Estimates from a network trained on simulations for possibly hypothetical materials (not simulated directly):

- YSb6PSe5S8 (#5): ML-r2SCAN+rVV10 and r2SCAN polaron binding energy E_pol (electron) 30 meV